Learned estimates of DFT results for real and hypothetical materials (not simulated directly)

Ba1 Ge1 In1 Ni2 (P4/nmm) | ML-r²SCAN | bulk modulus 70 GPa
Pd4 Ru3 (I4/mmm) | ML-r²SCAN | bulk modulus 232 GPa